ML-r2SCAN+rVV10 predicts that 1L ZrSe3 in contact with Sn (101) has an unrelaxed work of adhesion of 0.7 J m-2.
ML-DFT-r2SCAN predicts that the (11-21) surface plane of intermetallic Y3Rh2Au3 (P-62m, No. 189) has a r²SCAN adsorption energy of H of -0.6 eV.
ML-r2SCAN+rVV10 gives 1L HfS2 in contact with Cd (10-10) an unrelaxed work of adhesion of 0.4 J m-2.
ML-DFT-r2SCAN predicts that the Pd2B/GaSb (110) metal-semiconductor junction has an interfacial energy γ of 0.1 J m-2.